Machine-learning estimates, not calculations

Pm-3m TbMg(110)/4H SiC(10-10) by estimated r2SCAN+rVV10 (remark: this method failed a lab check: work of separation) → ideal work of separation (W_sep) 3.2 J/m^2
C2/m Hf₂Te(001)/I-43m Pd₁₆S₇(110) by estimated r2SCAN+rVV10 → ideal work of separation (W_sep) 2.3 J/m^2
Fm-3m TaN(100)/R-3m CuRhO₂(01-12) by estimated r2SCAN+rVV10 (remark: this method failed a lab check: work of separation) → ideal work of separation (W_sep) 2.9 J/m^2
P4/mmm MnIr(110)/C2/m As₂Te₃(001) by estimated r2SCAN+rVV10 (remark: this method failed a lab check: work of separation) → ideal work of separation (W_sep) 2.6 J/m^2
Fm-3m SrO(100)/Pm-3m KMgF₃(100) by estimated r2SCAN+rVV10 → ideal work of separation (W_sep) 0.6 J/m^2
P2₁/c Co₂Al₉(101)/Fm-3m Rb₂TeCl₆(111) by estimated r2SCAN+rVV10 (remark: this method failed a lab check: work of separation) → ideal work of separation (W_sep) 0.9 J/m^2